CoIn<sub>3</sub> on a ZnO(0001) substrate / ML-r2SCAN / interface energy 0.69 J/m²
barium indium tantalate (space group Fm-3m) / ML-G0W0 with spin-orbit coupling / predicted band gap 6.33 eV
Sc<sub>2</sub>ZnC (space group P6<sub>3</sub>/mmc) / ML-r2SCAN, from the Fermi surface / mean plasma frequency 3.10 eV
RaTl<sub>2</sub>F<sub>8</sub> (space group C2/m) / ML-r2SCAN / hole mass 5.0 m_e
magnesium in copper at 600 K / ML-r2SCAN / free energy of segregation to grain boundaries -0.46 eV
Zn<sub>3</sub>P<sub>2</sub>(101) (P4<sub>2</sub>/nmc)/NbN(100) (Fm-3m) stack / ML-r2SCAN+rVV10 (remark: this method failed a lab check) / work of separation 1.16 J/m²
amorphous Ga-Al-B-P-O (cation ratio Ga:Al:B:P = 41:34:15:10) / ML-r2SCAN with HSE06's shift (remark: a learned potential made the glass; this method failed a lab check) / predicted Tauc gap 4.65 eV
KMnSe<sub>2</sub> (space group I-42d), point defect V<sub>Se</sub><sup>0</sup>, Se-rich chemical potentials / ML-r2SCAN / defect formation energy 1.24 eV